Estimates from a network trained on simulations (not calculations).

a-Sc0.9B0.1O1.5 on a GaP substrate / ML-r2SCAN with hybrid band edges (remark: a learned potential made the glass; this method failed a lab check) / CBO (Sc0.9B0.1O1.5 relative to GaP) 1.5 eV
cubic intermetallic LiInSn in F-43m, (110) slab / ML-r2SCAN+rVV10 / surface energy 0.7 J m⁻²
triclinic C30H24N4 in P-1 / ML-r2SCAN+rVV10 / predicted energy gap 2.6 eV
orthorhombic intermetallic MoFe2Ni4 in Immm, (010) slab / ML-DFT (r2SCAN) / work function Φ 4.7 eV
In0.1875Ga0.8125As0.3125Sb0.6875/Al0.5625Ga0.4375As0.0625Sb0.9375 on GaSb(001) / ML-HSE06+SOC (remark: this method failed a lab check) / E_c(Al0.5625Ga0.4375As0.0625Sb0.9375) - E_c(In0.1875Ga0.8125As0.3125Sb0.6875) 0.8 eV
Ga2AsSb(110) covered by Mo2N / ML-DFT (r2SCAN) / interfacial energy σ 1.1 J m⁻²
orthorhombic intermetallic FePd14Zn in Amm2 / ML-DFT (r2SCAN) / predicted energy gap 0.0 eV
Fd-3m ZnRh2O4(110)/P6_222 CrSi2(10-10) / ML-r2SCAN+rVV10 with HSE06 band edges / E_v(ZnRh2O4) - E_v(CrSi2) -1.2 eV
β-Ga2O3/β-Al0.75In0.5Ga0.75O3 interface, pseudomorphic on β-Al0.75Ga1.25O3(001) / an ML model of a dielectric-dependent hybrid+SOC (remark: this method failed a lab check) / E_v(β-Ga2O3) - E_v(β-Al0.75In0.5Ga0.75O3) -0.2 eV
Pnma HfSi(110) with a Pm-3m Sc3InN(110) overlayer / ML-r2SCAN+rVV10 (remark: this method failed a lab check) / ideal work of separation 2.5 J m⁻²
tetragonal ordered ZnGe0.5Si0.5P2 in I-4, bismuth incorporated on the silicon sublattice (BiSi) / ML-hybrid DFT (HSE06) (remark: further charges may be stable) / (0/+) defect level above the top of the valence band 1.1 eV
tetragonal La4Co2O (lanthanum cobalt oxide) in I4/mmm / ML-DFT (r2SCAN) / shear modulus 22 GPa